ML estimates for possibly hypothetical materials:

Calculations on crystalline NbRh on amorphous ZrO2 with ML-r²SCAN (remark: a learned potential made the glass; this method failed a lab check) yield a gate electrode EWF of 3.95 eV.

Calculations on ScCr on amorphous SiO2 with ML-r²SCAN (remark: a learned potential made the glass; this method failed a lab check) yield a gate electrode EWF of 3.32 eV.